A fitted model's guesses (not simulated directly):

[ML-DFT-r2SCAN] Cs1 K1 P2 Yb2 in P4mm: mean electron effective mass = 0.7 electron masses
[ML-r2SCAN+rVV10] Al1 In2 Y2 in C2/m, (31-1) facet: surface energy = 1.1 J/m²
[ML-DFT-r2SCAN] Al8P7IrRu16 in P4/mmm: shear modulus = 118 GPa
[ML-DFT-r2SCAN] Al9 Ca4 Pd3 Y2 in C2/m: estimated band gap = 0.0 eV
[ML-r2SCAN+rVV10 with HSE06 band edges] Ag2 Ga2 Se3 Te1 in C2, Mg substituting for Ga, under the most favorable growth conditions for the defect (remark: further charges may be stable): formation energy with Fermi level in mid gap = 0.6 eV
[ML-r2SCAN+rVV10] Ga1 O12 Sc3 Tl4 in Cm: bulk modulus = 158 GPa
[ML-DFT-r2SCAN] Pd1 Ti5 Zn4 in Pmmm: shear modulus = 56 GPa
[ML-DFT-r2SCAN] Ag1 Mg2 Sc1 in Cmcm: shear modulus = 24 GPa
[ML-r2SCAN+rVV10 with HSE06 band edges] monolayer BiOBr on Bi(0001) (remark: this method failed a lab check): electron barrier = -0.3 eV
[an ML model of an optimally tuned hybrid] S3 Tb1 Yb1 in Pnma (remark: 4f levels left out): estimated band gap = 1.6 eV
[an ML model of a dielectric-dependent hybrid + SOC] interface of β-Ga1.75In0.25O3 with β-Al1.25In0.5Ga0.25O3, pseudomorphic on β-Al1.25Ga0.75O3(001) (remark: this method failed a lab check): electron barrier from the first layer into the second = 0.6 eV
[ML-r2SCAN+rVV10] CoAl(110) on Si-ended La2SiO5(010) (X1 oxyorthosilicate structure) (remark: this method failed a lab check): work of separation = 1.0 J/m²
[ML-DFT-r2SCAN] KP4O6(N3) in P6/mmm (remark: without LO-TO splitting): highest zone-center phonon frequency = 1416 cm⁻¹
[ML-DFT-HSE06] Mo1 O4 Tc1 in R32, (01-12) facet, from the bulk band edges: ionization potential = 6.0 eV
[ML-DFT-r2SCAN] Ag12 Al1 Cu1 Nb2 Zr2 in C2/m: estimated band gap = 0.0 eV
[ML-r2SCAN+U] LiCuAsO4 in P42/m: estimated band gap = 2.3 eV